Predictions of a model fitted to DFT for materials that may not exist (not simulated directly).

With ML-r2SCAN+rVV10, we obtain for monoclinic ZrTe3(001) with a tetragonal BiOF(001) overlayer (remark: this method failed a lab check) a work per unit area to separate the interface into two free surfaces of 0.29 J m⁻².
Calculations on cubic ZnGa2O4(100) with a chalcopyrite MgGeAs2(001) overlayer with ML-r2SCAN+rVV10 (remark: this method failed a lab check) yield a work per unit area to separate the interface into two free surfaces of 2.31 J m⁻².
Calculations on R-3c Zr3O(10-11) on Pnma CuSbS2(001) with ML-r2SCAN+rVV10 (remark: this method failed a lab check) yield a work per unit area to separate the interface into two free surfaces of 3.53 J m⁻².
With ML-r2SCAN+rVV10, we obtain for P41212 TeO2(101) on P42/mnm FeF2(001) (remark: this method failed a lab check) a work per unit area to separate the interface into two free surfaces of 0.84 J m⁻².
Calculations on WC-type ZrTe(10-10) with a tetragonal Nb5Te4(110) overlayer with ML-r2SCAN+rVV10 (remark: this method failed a lab check) yield a work per unit area to separate the interface into two free surfaces of 0.57 J m⁻².
With ML-r2SCAN+rVV10, we obtain for monoclinic Y2Si2O7(010) with a rhombohedral Sb(0001) overlayer (remark: this method failed a lab check) a work per unit area to separate the interface into two free surfaces of 0.45 J m⁻².
Calculations on cubic ZnAl2O4(100) with an orthorhombic BaTiO3(100) overlayer, coincidence cell 2 with ML-r2SCAN+rVV10 (remark: this method failed a lab check) yield a work per unit area to separate the interface into two free surfaces of 2.30 J m⁻².
With ML-r2SCAN+rVV10, we obtain for zinc-blende BeTe(110) with a tetragonal AgInS2(110) overlayer (remark: this method failed a lab check) a work per unit area to separate the interface into two free surfaces of 1.08 J m⁻².
With ML-r2SCAN+rVV10, we obtain for hexagonal Si3N4(10-10) with a hexagonal Yb3Si5(10-10) overlayer (remark: this method failed a lab check) a work per unit area to separate the interface into two free surfaces of 2.54 J m⁻².
With ML-r2SCAN+rVV10, we obtain for orthorhombic GeSe(100) with an orthorhombic CaSc2O4(001) overlayer (remark: this method failed a lab check) a work per unit area to separate the interface into two free surfaces of 0.64 J m⁻².
Calculations on trigonal ZrTe2(0001) with a tetragonal HfO2(101) overlayer with ML-r2SCAN+rVV10 (remark: this method failed a lab check) yield a work per unit area to separate the interface into two free surfaces of 0.41 J m⁻².
With ML-r2SCAN+rVV10, we obtain for trigonal SrSb2O6(10-11) with a rutile RuO2(100) overlayer (remark: this method failed a lab check) a work per unit area to separate the interface into two free surfaces of 1.08 J m⁻².
Calculations on Fddd InOF(100) on P-3m1 NiTe2(0001) with ML-r2SCAN+rVV10 (remark: this method failed a lab check) yield a work per unit area to separate the interface into two free surfaces of 0.50 J m⁻².
Calculations on R-3m RbLuS2(0001) on I41/amd In2S3(001) with ML-r2SCAN+rVV10 (remark: this method failed a lab check) yield a work per unit area to separate the interface into two free surfaces of 0.36 J m⁻².
Calculations on rhombohedral Bi2Te2Se(0001) with a MAX-phase Zr2InN(0001) overlayer with ML-r2SCAN+rVV10 (remark: this method failed a lab check) yield a work per unit area to separate the interface into two free surfaces of 2.24 J m⁻².
With ML-r2SCAN+rVV10, we obtain for antifluorite Mg2Si(110) with an orthorhombic Nb3B4(001) overlayer (remark: this method failed a lab check) a work per unit area to separate the interface into two free surfaces of 2.68 J m⁻².
With ML-r2SCAN+rVV10, we obtain for rosiaite-type PbSb2O6(10-12) with a tetragonal PrSF(001) overlayer (remark: this method failed a lab check) a work per unit area to separate the interface into two free surfaces of 0.96 J m⁻².
Calculations on monoclinic Al2O3(100) with a cubic YSe(100) overlayer with ML-r2SCAN+rVV10 (remark: this method failed a lab check) yield a work per unit area to separate the interface into two free surfaces of 0.42 J m⁻².
Calculations on Fm-3m Co2FeAl(100) on P6/mmm YSi2(10-10) with ML-r2SCAN+rVV10 (remark: this method failed a lab check) yield a work per unit area to separate the interface into two free surfaces of 4.76 J m⁻².
Calculations on triclinic Ca2V2O7(101) with an AlB2-type YSi2(10-11) overlayer with ML-r2SCAN+rVV10 (remark: this method failed a lab check) yield a work per unit area to separate the interface into two free surfaces of 0.79 J m⁻².
Calculations on hexagonal Cr2AlC(0001) with a rhombohedral Sb(0001) overlayer with ML-r2SCAN+rVV10 (remark: this method failed a lab check) yield a work per unit area to separate the interface into two free surfaces of 2.35 J m⁻².
Calculations on cubic InP(110) with a tetragonal Ti5Se4(110) overlayer with ML-r2SCAN+rVV10 (remark: this method failed a lab check) yield a work per unit area to separate the interface into two free surfaces of 0.65 J m⁻².
With ML-r2SCAN+rVV10, we obtain for orthorhombic Si2N2O(100) with a hexagonal WB2(0001) overlayer (remark: this method failed a lab check) a work per unit area to separate the interface into two free surfaces of 3.64 J m⁻².
Calculations on rhombohedral RbLaO2(10-14) with a monoclinic BiO2(100) overlayer with ML-r2SCAN+rVV10 (remark: this method failed a lab check) yield a work per unit area to separate the interface into two free surfaces of 0.84 J m⁻².